Properties predicted by machine learning for known or invented materials (not simulated directly).

Cu6Ca5NaP5Te (space group No. 8) | ML-HSEsol | electronic permittivity 9.4
Cd2Cs2Te3 (space group No. 19) | ML-HSE | electronic permittivity 5.42
RuNa4O4 (space group No. 2) | ML-r²SCAN | electronic permittivity 3.86
Mg5SiAg2Te4Se4 (space group No. 5) | ML-r²SCAN | electronic permittivity by r2SCAN 5.73
Ga3SnCN3 (space group Pm) | ML-r²SCAN | electronic permittivity by r2SCAN 6.61
thallium tetrachloroaluminate (space group No. 14) | ML-r²SCAN | electronic permittivity by r2SCAN 2.94
GaAsO3 (space group P21/c) | ML-HSE | electronic permittivity 3.39
Na6Cs5B11O22 (space group No. 5) | ML-HSE | electronic permittivity 2.34
HgCdTe2 (space group No. 122) | ML-r2SCAN and r2SCAN+rVV10 | electronic permittivity 10.5
potassium germanium iodide (space group No. 160) | ML-HSE | electronic permittivity 6.29
Er(OH)2Cl (space group P21/m) | ML-HSE | electronic permittivity 3.23
Ti4Hf2InBiO16 (space group No. 2) | ML-HSE | electronic permittivity 5.06
AgYBaTe2Se (space group No. 63) | ML-HSE | electronic permittivity 7.26
NaInCoF6 (space group C2/c) | ML-r2SCAN+U and HSE06 | electronic permittivity 2.10
LiGaTi2S6 (space group P-1) | ML-r²SCAN | electronic permittivity by r2SCAN 9.4
Pm5Gd3O12 (space group No. 230) | ML-PBE0 | electronic permittivity 3.64